Read every value below as a machine-learned estimate of what the stated method would give, not as a calculation or measurement. Some random noise has been added.

For the pairing energy (neutral defects, positive if bound) for the Zn–Ca complex (Zn(i)–Ca(Si)) in diamond cubic silicon (Fd-3m, #227), the ML-DFT-HSE06 value is 2.79 eV.
With the ML-DFT-r2SCAN functional, the dopant segregation energy (positive if the dopant prefers the semiconductor interior to every interface site) for an interface between W (bcc) and Ge(001) containing one Mo atom in an interstitial position (remark: an idealized interface) works out to about -3.0 eV.
For the Au_Si-Br_Si complex in silicon (Si), we find the ML-DFT-HSE06 complex binding energy (> 0 is attractive) for neutral defects to be about 2.5 eV.
Applied to the Au(111)/Ti-ended Ti2SC(0001) (211 MAX structure) boundary decorated with 4.8 atoms of Zr per square nanometre (remark: this method has passed no lab check, and failed one on pairs that react), ML-r2SCAN+rVV10 gives the separation energy per unit area (after relaxation, impurity kept on the side that minimizes the energy) as 4.0 J m-2.
Density functional theory with ML-DFT-HSE06 puts the binding energy for neutral pair from neutral constituents (positive means attraction) for Be incorporated on the Si sublattice paired with Cu incorporated on the Si sublattice in 3C-silicon carbide (F-43m, cubic) at 0.7 eV.
Within ML-DFT-HSE06, the pair binding energy (neutral defects, isolated defects minus complex) for a Sb–Na defect pair (Sb_O–Na_i) in fluorite CeO2 comes to 2.28 eV.
Going by ML-DFT-r2SCAN, the relaxed work of separation for a layer of Pb(001) on a substrate of NiSi(011) (MnP structure) with an amount of B equivalent to 1.00 ML sandwiched between them (remark: not checked against measurements) should be about 0.60 J m-2.
In the case of the defect formed when an empty Mo lattice site captures one Au atom adsorbed on the sheet in MoTe2 monolayer, the neutral-state binding energy from ML-DFT-HSE06 is 2.5 eV.
